ML estimates (not calculations):

We ran ML-r²SCAN on GaInPd2Ca [P4/mbm, #127] and found that its ωp,max is 5.61 eV.